Estimates, from a fitted model

Columns: ML-estimated band gap [eV]; ML-estimated mean atomic volume [Å³ per atom]; ML-estimated Debye temperature θ_D [kelvin]; ML-estimated thermal conductivity [W/m·K]; ML-estimated static dielectric constant
Co0.05TePb0.95 0.33 32.7 166 1.64 342
CsInPb0.01Sn1.99Se6 1.88 31.7 153 0.58 12.5
H₁₂Sn₆Cu₆O₂₄ 3.03 9.77 437 4.11 9.6
Rb₂CaSe₂(H₂O)₂ 3.58 19.23 200 1.17 7.6
HfNi0.95V0.05Sn 0.50 18.84 343 6.3 24.8
Cu₁.₈Ag₀.₂ZnSnSe₄ 1.00 23.2 242 2.44 12.2
Tb₂MnCuO₆ 1.36 11.17 424 2.35 17.6
NaPrS₃ 2.35 23.7 256 1.06 14.0